Predictions of a model fitted to DFT for materials that may not exist (not calculations)

| Compound | Space group | Case | Functional | Remark | Result |
|---|---|---|---|---|---|
| amorphous Zn0.7Sc0.3O1.15 on GaN | - | - | ML-r²SCAN with hybrid band edges | a learned potential made the glass; this method failed a lab check | CBM of Zn$_{0.7}$Sc$_{0.3}$O$_{1.15}$ relative to GaN 0.11 eV |
| amorphous Y$_{0.7}$Ga$_{0.3}$O$_{1.5}$/InGaP$_{2}$ stack | - | - | ML-r²SCAN with hybrid band edges | a learned potential made the glass; this method failed a lab check | CBM of Y$_{0.7}$Ga$_{0.3}$O$_{1.5}$ relative to InGaP$_{2}$ 1.37 eV |
| SrZnB2O5 | C2 | - | ML-DFT-r2SCAN | - | effective mass of a hole (m*$_{h}$) 3.13 m0 |
| rhombohedral Ga$_{2}$O$_{3}$(10$\bar{1}$1) covered by hexagonal InGaO$_{3}$(0001) | - | - | ML-r²SCAN+rVV10 | this method failed a lab check | ideal work of separation 1.84 J/m2 |
| R-3m Ba2NF(10-14) on R-3m AgScO2(01-12) | - | - | ML-r²SCAN+rVV10 | this method failed a lab check | ideal work of separation 1.01 J/m2 |
| orthorhombic YbTm$_{2}$V$_{6}$S$_{12}$ | Immm, #71 | - | ML-DFT-HSE06 | 4f levels left out | estimated bandgap 0.53 eV |
| orthorhombic BaPdSe$_{2}$ | Cmcm, #63 | - | ML-r²SCAN+rVV10 | - | bulk modulus K 43.8 GPa |
| monoclinic CoAs$_{2}$ | P2$_{1}$/c, #14 | substitutional Se on the As site ($\mathrm{Se_{As}}$) | ML-r²SCAN with HSE06 band edges | further charges may be stable | transition level ε(+/0) measured from the VBM 0.40 eV |
| Al0.5Ga0.5As/Ge on GaAs(001) | - | - | ML-HSE06 + spin-orbit coupling | this method failed a lab check | CBM of Ge relative to Al$_{0.5}$Ga$_{0.5}$As -0.30 eV |
| WB2 on AlGaN2(10-10) | - | - | ML-DFT-r2SCAN | - | specific interface energy γ$_{i}$ 2.05 J/m2 |
| cubic PtAl(100) covered by rhombohedral RbNdO$_{2}$(0001) | - | - | ML-r²SCAN+rVV10 | this method failed a lab check | ideal work of separation 0.39 J/m2 |
| Ba5LaAlHf3Si2O18 | P3 | - | ML-DFT-r2SCAN | without LO-TO splitting | top zone-centre optical mode 960 cm-1 |
| amorphous Zn$_{x}$Mg$_{1-x}$O (x = 0.6)/GaN stack | - | - | ML-r²SCAN with hybrid band edges | a learned potential made the glass; this method failed a lab check | CBM of Zn$_{0.6}$Mg$_{0.4}$O$_{1}$ relative to GaN -0.22 eV |
| orthorhombic Ba$_{2}$NbN$_{3}$ | Cmce, #64 | N interstitial ($\mathrm{N_{i}}$) | ML-r²SCAN with HSE06 band edges | further charges may be stable | transition level ε(+/0) measured from the VBM 0.79 eV |
| NaAsO(PO4) | P212121 | - | ML-DFT-HSE06 | - | ion-clamped dielectric constant 2.67 |
| orthorhombic Ag$_{3}$Sn(100)/antifluorite Li$_{2}$O(111) interface | - | - | ML-r²SCAN+rVV10 with HSE06 band edges | this method failed a lab check | n-type Schottky barrier 4.89 eV |